Estimates for ideal, clean interfaces

I4/mcm Zr2Ni(101) on Fm-3m GeTe(100) / ML-r2SCAN+rVV10 (remark: this method failed a lab check: work of separation) / work of separation (WoS) 2.91 J m-2
Ge3N4(10-10)/AgLaOS(102) interface / ML-r2SCAN+rVV10 / work of separation (WoS) 1.32 J m-2
PdGe(111)/Li(100) interface / ML-r2SCAN+rVV10 / work of separation (WoS) 2.2 J m-2
c-BN(110)/RbErS2(0001) interface / ML-r2SCAN+rVV10 / work of separation (WoS) 0.33 J m-2
Pt2B(0001)/YSi(010) interface / ML-r2SCAN+rVV10 / work of separation (WoS) 3.23 J m-2
TlI(111)/MgB4(001) interface / ML-r2SCAN+rVV10 / work of separation (WoS) 0.76 J m-2
ZrAl3(001)/ZnSe2(100) interface / ML-r2SCAN+rVV10 (remark: this method failed a lab check: work of separation) / work of separation (WoS) 2.02 J m-2
δ-NbN(100)/ZnAl2Se4(100) interface / ML-r2SCAN+rVV10 (remark: this method failed a lab check: work of separation) / work of separation (WoS) 0.61 J m-2
LiC(101)/Si3Ge(110) [diamond structure (100)] interface / ML-r2SCAN+rVV10 / work of separation (WoS) 0.48 J m-2
Pb(111) deposited on B-terminated YB2(0001) / ML-r2SCAN+rVV10 (remark: this method has passed no lab check, and failed one on pairs that react) / interfacial cleavage energy 2.25 J m-2
LaMg(110)/TaSi2(10-10) interface / ML-r2SCAN+rVV10 / work of separation (WoS) 2.97 J m-2
YbSi2(10-11)/AlAs(110) interface / ML-r2SCAN+rVV10 (remark: this method failed a lab check: work of separation) / work of separation (WoS) 1.29 J m-2